Task: estimate the ML-HSEsol result for orthorhombic Cu₂ZnGeSe₂S₂ (Pmn2₁, no. 31).
Answer: predicted band gap 1.50 eV

Task: estimate the ML-HSE06 result for monoclinic K₂Be₃Cl₈ (C2/m, no. 12).
Answer: predicted band gap 7.11 eV

Q: What does ML-DD-RSH-CAM with spin-orbit coupling give for monoclinic SiAs₇ (P2₁/c, no. 14)?
A: The predicted band gap is 1.61 eV.

Q: What does ML-HSE06 give for Ag2ZnSnTe2Se2 (C2)?
A: The predicted band gap is 0.73 eV.

Q: What does ML-HSE06 give for orthorhombic TlAuS (Cmce, no. 64)?
A: The predicted band gap is 0.81 eV.

Task: estimate the ML-DD-RSH-CAM with spin-orbit coupling result for Fr6Bi2Pt3Pb5S14 (P-1).
Answer: predicted band gap 2.00 eV

Task: estimate the ML-HSE06 result for monoclinic Cu₂B₂Se₃S (C2, no. 5).
Answer: predicted band gap 2.42 eV

Q: What does ML-HSEsol give for triclinic CdMnGeGaP (P1, no. 1)?
A: The predicted band gap is 0.00 eV.

Q: What does ML-HSE06 give for triclinic RbSb₃H (P1, no. 1)?
A: The predicted band gap is 0.97 eV.

Q: What does ML-HSE06 give for RbAc2CuS4 (Cmcm)?
A: The predicted band gap is 2.19 eV.

Q: What does ML-HSE06 with spin-orbit coupling give for monoclinic CdIn₂SiP₄ (Cc, no. 9)?
A: The predicted band gap is 1.89 eV.

Task: estimate the ML-HSE06 result for N17H11CaS11 (P-1).
Answer: predicted band gap 2.73 eV